Estimates for ideal, clean interfaces

estimated r²SCAN+rVV10 gives P-3m1 Ti$_{2}$O(0001) deposited on F-43m AlAs(111)A (remark: this method failed a lab check: work of separation) a separation work of 2.93 J m⁻².

estimated r²SCAN+rVV10 predicts that P6$_{3}$/mmc Cd(10-11) deposited on Im-3m Ta(110) has a separation work of 2.82 J m⁻².

estimated r²SCAN+rVV10 predicts that the Zn(0001)–C-terminated ζ-Fe2N-structured W$_{2}$C(110) interface (remark: this method has passed no lab check, and failed one on pairs that react) has an ideal work of separation (W$_{sep}$) of 1.96 J m⁻².

estimated r²SCAN+rVV10 gives Pm-3m ThTe(110) deposited on Pnma CoB(210) a separation work of 2.87 J m⁻².

estimated r²SCAN+rVV10 predicts that Pnma SrH2(001) on Cmcm InVO4(010) has a separation work of 1.25 J m⁻².

estimated r²SCAN+rVV10 predicts that P6$_{2}$22 NbGe$_{2}$(0001) deposited on I-42m Cu$_{2}$CdSiTe$_{4}$(001) (remark: this method failed a lab check: work of separation) has a separation work of 1.24 J m⁻².

estimated r²SCAN+rVV10 gives P63/mmc Tl(10-10) on P63mc MgTe(10-10) (remark: this method failed a lab check: work of separation) a separation work of 0.44 J m⁻².

estimated r²SCAN+rVV10 gives P63/mmc Nb4AlC3(0001) on P4/mbm Mo3B2(110) a separation work of 5.48 J m⁻².

estimated r²SCAN+rVV10 predicts that I4/mmm In(101) deposited on I4/mcm Nb$_{5}$Ge$_{3}$(101) has a separation work of 2.36 J m⁻².

estimated r²SCAN+rVV10 gives Im-3m Li(100) deposited on Pm-3m PrB$_{6}$(111) a separation work of 1.59 J m⁻².

estimated r²SCAN+rVV10 predicts that R-3m PtCoO$_{2}$(0001) deposited on Fd-3m ScNi$_{2}$(111) has a separation work of 6.46 J m⁻².

estimated r²SCAN+rVV10 gives Pm-3m SmRh(111) deposited on Pm-3m TaIr$_{3}$(111) a separation work of 4.01 J m⁻².